Properties predicted by machine learning for known or invented materials.

* BiCu6S6 (bismuth copper sulfide) (Pnma): ML-r2SCAN formation energy with SOC -0.3 eV atom⁻¹
* RbPbLaF6 (rubidium lead lanthanum fluoride) (Imm2): ML-r2SCAN+U TD 257 K